formula  symmetry  system  method  mean electron effective mass [m_e]
KMgI3  Pna21  -  ML-r²SCAN+rVV10  0.41
Sr3Mn2PuO9  C2/m  -  ML-r²SCAN+U  1.16
LiZrCoGe  F-43m  -  ML-r²SCAN  2.34
O15H9F2N  P-1  -  ML-r²SCAN+rVV10  14.6
C16H16BrNO2  P42/mnm  -  ML-r²SCAN+rVV10  6.4
InFO  P-1  -  ML-r²SCAN+rVV10  0.30
Li5Cd2FeN4  P21/c  -  ML-r²SCAN  0.59
Nb4ScO12  P1  -  ML-r²SCAN+U  8.3
Fr2NaRhI6  Fm-3m  -  ML-r²SCAN+rVV10  0.55
BaGa2SnS6  C2/c  -  ML-r²SCAN+rVV10  0.32
CaThO3  P4/mbm  -  ML-r²SCAN  0.77
Na2S2O7  C2/c  -  ML-r²SCAN  0.58
SrP2O6  P-31m  -  ML-r²SCAN, without spin-orbit coupling, over all directions  0.52
C13H15BrNO5Re  P-1  -  ML-r²SCAN+rVV10  10.7
La2Mo3O12  P-421m  -  ML-r²SCAN  2.63
Ra4RuO6  R-3c  -  ML-r²SCAN  5.8
Te5As8Ru5  C2/c  -  ML-r²SCAN+rVV10  0.85
Zn3GaPHCl7  R-3  -  ML-r²SCAN+rVV10  0.98
Na2CaZrSi2O7F2  P21/c  -  ML-r²SCAN  2.9
Cs3Rb2Nb5O10F10  P212121  -  ML-r²SCAN  2.8
NaSrYI6  P312  -  ML-r²SCAN+rVV10  1.81
YZnSbO  P4/nmm  carriers: both  ML-HSE06 with spin-orbit coupling where it matters, over all directions  0.37
Ba3V4SbAs3O23  P-1  -  ML-r²SCAN  12.7
Sr2Mn2S5  Pn-3  -  ML-r²SCAN+U  2.30
Ba3H5KN4O3Se  P21/c  -  ML-r²SCAN+rVV10  0.80
SrMg16Fe3O20  I41/acd  -  ML-r²SCAN+U  1.16
Cs3La2ScSe6  C2/m  -  ML-r²SCAN+rVV10  0.65
CsCrO2  P63/mmc  -  ML-r²SCAN+U  1.29
Na2CrO3  C2/m  -  ML-r²SCAN+U  10.0
La3SiN4Cl  Pnma  -  ML-r²SCAN  1.57
Ta3H6C2S2N3O5  Amm2  -  ML-r²SCAN+rVV10  1.31
Rb2Be2Si6O15  Cmc21  -  ML-r²SCAN  0.52